Approximate values: calculated results with some random noise added.

This section concerns S migration by the interstitial mechanism in Al2O3 (R-3c, corundum, charge -2), whose 3D migration barrier in approximate HSE06 is 2.2 eV.
Going by approximate HSE06, the migration energy barrier E$_m$ parallel to the (0 0 1) plane for diffusion of silicon-site gallium via silicon vacancies in SiC (P6$_3$mc, 4H, q = -2, unpaired electrons: 3) (remark: The lowest form has the vacancy as far from the guest as the definition allows, so they may repel, and be kept together only by the definition; At the lowest form or the saddle a carrier is only weakly bound, and spreads over much of the supercell; If the spin changes on the way, to 1 unpaired electrons, the barrier in r2SCAN could be as low as 3.64 eV; If the spin changes on the way, to 1 unpaired electrons, the barrier in HSE06 could be as low as 3.52 eV) should be about 3.73 eV.
Entry for argon hopping between interstitial positions in GeO$_2$ (P3$_1$21, α-quartz, q = 0): approximate r2SCAN migration barrier E$_m$ in the [0 0 1] direction = about 0.4 eV.
The approximate HSE06 result for the 3D migration barrier of sulfur hopping between interstitial positions in gallium antimonide GaSb (F$\bar{4}$3m, zinc-blende, q = 0) (remark: The final single points moved r2SCAN's barrier by -0.23 eV, so it depends on the k-points, or on which electronic state a run finds) is 0.83 eV.
With exchange and correlation described by approximate HSE06, the 3D migration barrier for antimony hopping between interstitial positions in zinc sulfide ZnS (F$\bar{4}$3m, zinc-blende, q = +1) is 0.72 eV.
The value we adopt for the approximate r2SCAN 3D migration barrier of diffusion of magnesium-site scandium via magnesium vacancies in magnesium oxide MgO (Fm$\bar{3}$m, rock-salt, q = -1) is about 2.95 eV.
Estimated 3D migration barrier for sulfur hopping between interstitial positions in Si (Fd$\bar{3}$m, diamond-cubic, q = 0) (approximate HSE06): about 1.71 eV.
